Calculated results with some random noise added

approximate DFT-HSE06 predicts that a defect pair of C at the P position and a P-on-In antisite defect (CP–PIn) in cubic indium phosphide in F-43m, cubic has an association energy (energy released on pairing) for (C_P-P_In)[-] formed from C_P[-] + P_In[0] of 0.6 eV. approximate DFT-HSE06 predicts that a defect pair of Ga at the Hf position and Ti at the Hf position (GaHf–TiHf) in ordered Hf0.5Zr0.5O2 in Pc, monoclinic (an ordered alloy) (remark: the host may rearrange around Ga_Hf–Ti_Hf(+2); the host may rearrange around Ga_Hf(+1)) has an association energy (energy released on pairing) for (Ga_Hf-Ti_Hf)[2+] formed from Ga_Hf[+] + Ti_Hf[+] of 0.61 eV. approximate DFT-HSE06 gives a defect pair of F at the O position and P at the Si position (FO–PSi) in HfSiO4 (hafnium silicate) in I41/amd, tetragonal (remark: some electrons of F_O–P_Si(-6) may be the host's own; F_O–P_Si(-6) may not be converged; the host may rearrange around F_O–P_Si(-6); the host may rearrange around F_O(-1); some electrons of P_Si(-5) may be the host's own; P_Si(-5) may not be converged) an association energy (energy released on pairing) for (F_O-P_Si)[6-] formed from F_O[-] + P_Si[5-] of 1.81 eV. approximate DFT-HSE06 predicts that a defect pair of C at the N position and a H interstitial (C_N–H_i) in beta-silicon nitride has an association energy (energy released on pairing) for (C_N-H_i)[2-] formed from C_N[-] + H_i[-] of -0.19 eV. approximate DFT-HSE06 gives a vacancy of In next to a vacancy of O in bixbyite In2O3 in Ia-3 an association energy (energy released on pairing) for neutral defects of 3.39 eV. approximate DFT-HSE06 gives a defect pair of C at the O position and La at the Hf position (CO–LaHf) in baddeleyite-type hafnium oxide an association energy (energy released on pairing) for neutral defects of 3.19 eV. approximate DFT-HSE06 gives a defect pair of Ag at the Zn position and a H interstitial (Ag_Zn–H_i) in zinc-blende ZnS in F-43m, cubic an association energy (energy released on pairing) for (Ag_Zn-H_i)[2-] formed from Ag_Zn[-] + H_i[-] of -0.55 eV. approximate DFT-HSE06 gives a defect pair of Si at the Al position and Ti at the Al position (SiAl–TiAl) in α-alumina in R-3c, rhombohedral (remark: some electrons of Si_Al(-3) may be the host's own) an association energy (energy released on pairing) for (Si_Al-Ti_Al)[4-] formed from Si_Al[3-] + Ti_Al[-] of -0.03 eV. approximate DFT-HSE06 predicts that a defect pair of substitutional Al and substitutional Mg (AlC–MgC) in diamond (carbon) has a (+/0) CTL above the VBM of 0.73 eV. approximate DFT-HSE06 gives a defect pair of C at the N position and Li at the Al position (CN–LiAl) in 2H-aluminum nitride (remark: C_N–Li_Al can rearrange into a lower defect) an association energy (energy released on pairing) for neutral defects of 0.77 eV. approximate DFT-HSE06 gives a defect pair of C at the O position and Zn at the Ga position (CO–ZnGa) in β-gallium oxide in C2/m, monoclinic a (-/2-) CTL above the VBM of 4.09 eV. approximate DFT-HSE06 predicts that Pt on Si's site next to interstitial O in diamond cubic Si in Fd-3m has a (+/0) CTL above the VBM of -0.31 eV. approximate DFT-r2SCAN gives Be-vacancy-assisted migration of Be-site Cu in wurtzite beryllium oxide (q=-2, unpaired electrons: 1) a migration energy barrier Em parallel to the (0 0 1) plane of 1.58 eV. approximate DFT-r2SCAN predicts that Ge migration by the vacancy mechanism in NiSi in Pnma (orthorhombic, on Ni's site, paired with a vacancy of Ni) has a ΔEm ([0 1 0] direction) of 2.5 eV. approximate DFT-HSE06 predicts that N on C's site next to interstitial O in 4H-SiC in P63mc has an association energy (energy released on pairing) for neutral defects of 1.02 eV. approximate DFT-HSE06 predicts that F on O's site next to a vacancy of Ge in α-quartz GeO2 in P3121 (remark: a lower state of F_O–v_Ge(+2) may be missing; F_O–v_Ge(+1) can rearrange into a lower defect; F_O–v_Ge can rearrange into a lower defect) has a (2+/+) CTL above the VBM of 1.85 eV. approximate DFT-r2SCAN gives Ru hopping between interstitial positions in hexagonal boron nitride (q=+1, unpaired electrons: 1) (remark: If the spin changes on the way, to 3 unpaired electrons, the barrier in r2SCAN could be as low as 1.15 eV; If the spin changes on the way, to 3 unpaired electrons, the barrier in HSE06 could be as low as 1.23 eV) a migration energy barrier Em parallel to the (0 0 1) plane of 1.56 eV. approximate DFT-HSE06 predicts that a defect pair of Sr at the La position and a H interstitial (Sr_La–H_i) in rhombohedral lanthanum aluminate in R-3c, rhombohedral has an association energy (energy released on pairing) for Fermi level at the conduction band minimum of -0.22 eV. approximate DFT-HSE06 gives As on Ga's site next to Te on As's site in zinc-blende GaAs in F-43m an association energy (energy released on pairing) for (As_Ga-Te_As)[0] formed from As_Ga[0] + Te_As[+] + e⁻ of 0.24 eV. approximate DFT-HSE06 predicts that a defect pair of Sc at the Mg position and a Mg vacancy (ScMg–VMg) in MgO (magnesium oxide) in Fm-3m, cubic has an association energy (energy released on pairing) for Fermi level in the middle of the gap of 0.83 eV. approximate DFT-HSE06 predicts that Zr at the Sc position (ZrSc) in cubic scandium oxide in Ia-3, cubic has a (+/-) CTL above the VBM of 4.94 eV. approximate DFT-HSE06 gives Cu hopping between interstitial positions in zinc-blende ZnSe (q=+1) a migration barrier for 3D diffusion of 0.56 eV. approximate DFT-HSE06 predicts that Au migration by the interstitial mechanism in YOF in R-3m (rhombohedral, charge +1) has a migration energy barrier Em parallel to the (0 0 1) plane of 1.64 eV. approximate DFT-HSE06 predicts that a defect pair of Sn at the Si position and a F interstitial (Sn_Si–F_i) in α-quartz silica (remark: Sn_Si–F_i(+1) can rearrange into a lower defect; Sn_Si–F_i can rearrange into a lower defect; the host may rearrange around Sn_Si–F_i(+1); F_i(+1) can rearrange into a lower defect; F_i can rearrange into a lower defect) has an association energy (energy released on pairing) for (Sn_Si-F_i)[+] formed from Sn_Si[0] + F_i[+] of 0.22 eV. approximate DFT-HSE06 predicts that a defect pair of a H interstitial and a H interstitial (H_i–H_i) in cassiterite (tin dioxide) has an association energy (energy released on pairing) for Fermi level in the middle of the gap of -0.16 eV. approximate DFT-HSE06 predicts that C on N's site next to interstitial Li in wurtzite GaN in P63mc has an association energy (energy released on pairing) for neutral defects of 3.2 eV. approximate DFT-r2SCAN gives S hopping between interstitial positions in rhombohedral lithium tantalate (q=+2) a migration barrier for 3D diffusion of 0.89 eV. approximate DFT-HSE06 predicts that interstitial O next to interstitial O in cubic Y2O3 in Ia-3 has a (2+/+) CTL above the VBM of 0.14 eV. approximate DFT-HSE06 gives Ta at the Zr position (TaZr) in monoclinic zirconia a (+/0) CTL above the VBM of 4.42 eV. approximate DFT-r2SCAN predicts that O migration by the vacancy mechanism in TiC in Fm-3m (rock-salt, on C's site, paired with a vacancy of C) has a migration barrier for 3D diffusion of 3.05 eV. approximate DFT-HSE06 gives a defect pair of La at the Ca position and La at the Ca position (LaCa–LaCa) in alpha-calcium fluoride (remark: the host may rearrange around La_Ca–La_Ca(-1); the host may rearrange around La_Ca–La_Ca(-2)) a (-/2-) CTL above the VBM of 9.26 eV.